Estimated by a model fitted to DFT

When C15 YPt2 (100) grown on pyrite-type PdAs2 (100) is calculated with surrogate r2SCAN+rVV10, the work of separation is 2.42 J/m². When P63/mmc AuSn(0001) on R3m GeTe(11-20) is calculated with surrogate r2SCAN+rVV10 (remark: this method failed a lab check: work of separation), the work of separation is 1.08 J/m². When Ni(001) on HfSi2(101) (C49 structure) is calculated with surrogate r2SCAN+rVV10 (remark: this method has passed no lab check, and failed one on pairs that react), the work of separation is 4.45 J/m². We ran surrogate r2SCAN+rVV10 on orthorhombic CrB (010) grown on cubic SnF3 (100) (remark: this method failed a lab check: work of separation) and found that its work of separation is 1.82 J/m². We ran surrogate r2SCAN+rVV10 on Fm-3m Al(110) on P4/mmm NbIr(101) and found that its work of separation is 3.42 J/m². We ran surrogate r2SCAN+rVV10 on cubic LuPd (110) grown on tetragonal MnF2 (110) (remark: this method failed a lab check: work of separation) and found that its work of separation is 1.78 J/m². We ran surrogate r2SCAN+rVV10 on orthorhombic VB (010) grown on cubic CaS (100) (remark: this method failed a lab check: work of separation) and found that its work of separation is 1.18 J/m². We ran surrogate r2SCAN+rVV10 on bcc Ta (100) grown on tetragonal W5Si3 (100) and found that its work of separation is 3.58 J/m². When tetragonal Ni2B (101) grown on C15 ScNi2 (100) is calculated with surrogate r2SCAN+rVV10, the work of separation is 4.05 J/m². When I4/mmm WSi2(101) on P6222 TaGe2(10-11) is calculated with surrogate r2SCAN+rVV10, the work of separation is 2.72 J/m². When rhombohedral Y2C (10-14) grown on monoclinic HfZrO4 (001) [ferroelectric hafnia (100)] is calculated with surrogate r2SCAN+rVV10 (remark: this method failed a lab check: work of separation), the work of separation is 2.45 J/m². We ran surrogate r2SCAN+rVV10 on cubic Ir (110) grown on cubic BaNbO3 (111) and found that its work of separation is 4.01 J/m².